Output of a DFT surrogate for materials that may not exist (not calculations).

ML-DFT (r2SCAN) run on amorphous SiO2/HfO2 stack with an oxide layer whose cations are 75% neodymium and 25% lanthanum (remark: a learned potential made the glass; this method failed a lab check; the HfO2 is largely crystalline) finished: ΔVth = -0.60 V
ML-DFT (r2SCAN) run on crystalline Sc3TaN4 on amorphous SiO2 (remark: a learned potential made the glass; this method failed a lab check) finished: effective work function of the metal on the dielectric = 3.2 eV
ML-DFT (r2SCAN) run on Ga2SeS (Pnma, orthorhombic) finished: bulk elastic modulus = 25 GPa
ML-r2SCAN+rVV10 with HSE06 band edges run on HfO2(001) (Pbca) contacted by orthorhombic Pd3Te2(110), fit 2 (remark: this method failed a lab check) finished: Schottky barrier to the conduction band = 2.0 eV
ML-DFT (r2SCAN) run on Ca4Ce3YZn3Ni2 (P63/mmc, hexagonal) finished: predicted VBM–CBM gap = 0.0 eV
ML-DFT (r2SCAN) run on Cs2PtSi5Se4S8 (I4/mcm, tetragonal), (1 0 0) surface plane finished: ionisation energy = 5.2 eV
ML-hybrid DFT (HSE06) run on V6Ag11Po2AsSe12S6 (P-1, triclinic) finished: predicted VBM–CBM gap = 1.0 eV
ML-r2SCAN+U and HSE06 run on InCoF6 (R-3, rhombohedral) finished: static dielectric constant κ = 6.2
ML-r2SCAN+rVV10 with HSE06 band edges run on SnO2-ended BaSnO3(001) with a Pd(001) overlayer finished: Schottky barrier to the conduction band = 0.6 eV
ML-r2SCAN+U run on Mn2Ni3SbPO10 (Pc, monoclinic) (remark: without LO-TO splitting) finished: highest Γ-point phonon frequency = 924 cm^-1
ML-r2SCAN+rVV10 with HSE06 band edges run on film of trigonal CaZn2P2(10-11) on cubic AgSbF6(110) finished: valence band offset Ev(CaZn2P2) − Ev(AgSbF6) = 2.9 eV
ML-r2SCAN+rVV10 run on melt-quenched amorphous Hf0.84Y0.16O1.303N0.411 (remark: a learned potential made the glass) finished: formation energy per atom (E_form) = -3.2 eV/atom